formula, space group, functional, predicted band gap E_g [eV]
Na3Ca3BSb4, "P6_3mc, No. 186", ML-HSE06, 1.1
Ra3Te2Se, "C2/m, No. 12", ML-HSE06, 2.6